Learned estimates of DFT results for materials that may not exist (not simulated directly)

Crystal	Functional	Remark	Predicted Tauc gap [eV]
amorphous Si0.84B0.16O0.35N1.05	ML-r2SCAN with HSE06's shift	a learned potential made the glass; this method failed a lab check	4.65
amorphous Bi2O3–SiO2–MgO (50.4 mol% Bi2O3, 24.1 mol% SiO2, 25.6 mol% MgO)	ML-r2SCAN with HSE06's shift	a learned potential made the glass; this method failed a lab check	3.40
amorphous Ge54S27Te19	ML-r2SCAN with HSE06's shift	a learned potential made the glass; this method failed a lab check	0.50
amorphous Al0.57Ge0.43O1.12N0.39	ML-r2SCAN with HSE06's shift	a learned potential made the glass; this method failed a lab check	4.07
amorphous Ta27Nb59Se14	ML-r2SCAN with HSE06's shift	a learned potential made the glass; this method failed a lab check	2.80
amorphous Hf55Si45 oxynitride with 19% N	ML-r2SCAN with HSE06's shift	a learned potential made the glass; this method failed a lab check	4.51
amorphous BaO–PbO–Bi2O3 (47.6 mol% BaO, 46.6 mol% PbO, 5.8 mol% Bi2O3)	ML-r2SCAN with HSE06's shift	a learned potential made the glass; this method failed a lab check	2.56
amorphous SiO2–MgO–P2O5 (74.6 mol% SiO2, 21.8 mol% MgO, 3.6 mol% P2O5)	ML-r2SCAN with HSE06's shift	a learned potential made the glass; this method failed a lab check	6.74